Crystal, Symmetry, System, Functional, Remark, Acceptor ionization energy (0/-) [eV]
tetragonal As2O5, -, carbon-for-arsenic substitution, ML-r2SCAN with HSE06 band edges, further charges may be stable, 1.65
ZnP2O4, "P4_2/mbc, No. 135", zinc antisite on the phosphorus site, ML-r2SCAN with HSE06 band edges, further charges may be stable, 1.51